ML-r²SCAN predicts that the Tb/AlGaN2(0001) interface has an interface energy of -1.84 J/m².
ML-r²SCAN predicts that orthorhombic V6Cr5Mo (space group Immm) has a bulk modulus of 139 GPa.
ML-r²SCAN predicts that orthorhombic Ga5Sn (space group Cmmm) has a bulk modulus of 54 GPa.
ML-HSE06 gives nitrogen substituting for oxygen (N_O) in orthorhombic SnO2 (space group Pbcn) (remark: further charges may be stable) a transition level above valence band (0/-1) of 2.83 eV.
ML-r²SCAN gives Ti7Zn4Ga7Cu10Ni8 (space group Cmc21) a bulk modulus of 154 GPa.
ML-r²SCAN+rVV10 predicts that triclinic HgAl2TeSe3 (space group P1) (remark: without LO-TO splitting) has a highest zone-center phonon frequency of 381 cm-1.
ML-r²SCAN+rVV10 predicts that fcc Ag(111)/tetragonal ScPO4(100) (remark: this method failed a lab check) has a work of separation of 0.58 J/m².
ML-HSE06 with spin–orbit coupling gives the junction between InP and AlAs0.25Sb0.75, strained to GaAs (110) (remark: this method failed a lab check) an electron barrier from the first layer into the second of 0.05 eV.